Surrogate-model predictions

surrogate r2SCAN+rVV10 run on Ag(100)/Na₃As(10-10) junction (remark: this method failed a lab check: work of separation) finished: interface separation energy = 0.76 J m⁻²
surrogate r2SCAN+rVV10 run on Ti₆O(0001)/B(10-11) junction (remark: this method failed a lab check: work of separation) finished: interface separation energy = 5.64 J m⁻²
surrogate r2SCAN+rVV10 run on I4/mmm TaNi2(110) on P-6m2 WN(0001) finished: interface separation energy = 5.8 J m⁻²
surrogate r2SCAN+rVV10 run on Pm-3m HoRh(111) on I4/mcm Co2B(101) finished: interface separation energy = 3.76 J m⁻²
surrogate r2SCAN+rVV10 run on Nb₂B₃(010)/PtSe₂(0001) junction finished: interface separation energy = 2.09 J m⁻²
surrogate r2SCAN+rVV10 run on P63/mmc Zr(0001) on Fmmm Rb2P3(111) (remark: this method failed a lab check: work of separation) finished: interface separation energy = 2.11 J m⁻²
surrogate r2SCAN+rVV10 run on Ba₂ZrO₄(001)/hexagonal MoTe₂(0001) junction finished: interface separation energy = 0.39 J m⁻²
surrogate r2SCAN+rVV10 run on In(101)/RbTmS₂(10-14) junction (remark: this method failed a lab check: work of separation) finished: interface separation energy = 0.65 J m⁻²
surrogate r2SCAN+rVV10 run on TlBr(100)/MgAs₄(101) junction finished: interface separation energy = 0.44 J m⁻²
surrogate r2SCAN+rVV10 run on Co₂Si(100)/FeNi₃(100) junction finished: interface separation energy = 5.13 J m⁻²
surrogate r2SCAN+rVV10 run on P6/mmm LaGa2(0001) on P-6m2 NbN(10-11) finished: interface separation energy = 2.73 J m⁻²
surrogate r2SCAN+rVV10 run on TaRuSb(110)/KNdS₂(10-14) junction finished: interface separation energy = 1.02 J m⁻²
surrogate r2SCAN+rVV10 run on AuZn(100)/Zr₅Te₄(100) junction finished: interface separation energy = 1.22 J m⁻²
surrogate r2SCAN+rVV10 run on TeO₃(01-12)/RhF₃(01-12) junction finished: interface separation energy = 2.71 J m⁻²
surrogate r2SCAN+rVV10 run on Ta₂Se₃(10-1)/CaO₂(001) junction (remark: this method failed a lab check: work of separation) finished: interface separation energy = 0.4 J m⁻²
surrogate r2SCAN+rVV10 run on Fe(100)/ZrSiS(001) junction finished: interface separation energy = 1.76 J m⁻²
surrogate r2SCAN+rVV10 run on Nb₃Te(110)/Nb(110) junction finished: interface separation energy = 4.36 J m⁻²
surrogate r2SCAN+rVV10 run on Fm-3m LaH2(111) on Fm-3m YB12(111) finished: interface separation energy = 3.36 J m⁻²
surrogate r2SCAN+rVV10 run on ZrRh₃(110)/monoclinic Al₂O₃(100) junction (remark: this method failed a lab check: work of separation) finished: interface separation energy = 1.31 J m⁻²
surrogate r2SCAN+rVV10 run on Ti₃AlC₂(0001)/TaRu(110) junction finished: interface separation energy = 5.01 J m⁻²
surrogate r2SCAN+rVV10 run on CaZn₂P₂(0001)/Cu₂HgSiS₄(110) junction finished: interface separation energy = 0.47 J m⁻²
surrogate r2SCAN+rVV10 run on Pt₂Si(100)/BaHfN₂(001) junction (remark: this method failed a lab check: work of separation) finished: interface separation energy = 1.13 J m⁻²
surrogate r2SCAN+rVV10 run on Pr₂O₂Te(101)/CdAs₂(100) junction finished: interface separation energy = 0.7 J m⁻²
surrogate r2SCAN+rVV10 run on Cmcm YGe(001) on Fm-3m Ac(100) finished: interface separation energy = 1.59 J m⁻²